{"formula": "Fe(110)/Al-terminated γ-LiAlO2-type LiAlO2(101) interface", "xc": "ML-r2SCAN+rVV10 with HSE06 band edges", "electron barrier [eV]": 3.00}
{"formula": "Ag6V6Al60Mn2Lu3", "sg": "P4/mmm", "case": "(103) face", "xc": "ML-r2SCAN", "work function [eV]": 4.24}
{"formula": "SnZrO4", "sg": "I-4m2", "case": "O(i) diffusion, path: the easiest", "xc": "ML-r2SCAN on a learned potential's paths", "migration barrier [eV]": 1.33}
{"formula": "Al alloyed with P (T = 850 K)", "xc": "ML-r2SCAN", "free energy of segregation to grain boundaries [eV]": -0.56}
{"formula": "AuAl2 on GaN(10-10)", "xc": "ML-r2SCAN", "interface energy [J/m²]": 0.77}
{"formula": "KTaO3/NaTaO3 heterojunction, (001) orientation, at the in-plane lattice constant of BaTiO3", "xc": "an ML model of a dielectric-dependent hybrid + spin-orbit coupling", "remark": "this method failed a lab check", "electron barrier from the first layer into the second [eV]": 0.33}
{"formula": "β-AlIn0.5Ga0.5O3/β-Al1.5In0.25Ga0.25O3 on β-Ga2O3(010)", "xc": "an ML model of a dielectric-dependent hybrid + spin-orbit coupling", "remark": "this method failed a lab check", "electron barrier from the first layer into the second [eV]": 0.95}
{"formula": "Au2K3RbAs2", "sg": "Cmm2", "xc": "ML-r2SCAN+rVV10", "formation energy [eV per atom]": -0.59}
{"formula": "trigonal PdTe2(0001) on cubic In2O3(110)", "xc": "ML-r2SCAN+rVV10", "remark": "this method failed a lab check", "work of separation [J/m²]": 0.73}
{"formula": "Bi2GaIn", "sg": "P-4m2", "xc": "ML-HSE06", "predicted band gap [eV]": 0.00}
{"formula": "amorphous Nb68Ga24La8 oxide", "xc": "ML-r2SCAN+rVV10", "remark": "a learned potential made the glass", "formation energy [eV/atom]": -2.76}
{"formula": "ZnP2", "sg": "P4_32_12", "case": "(103) face, from the bulk band edges", "xc": "ML-HSE06", "ionization potential [eV]": 5.80}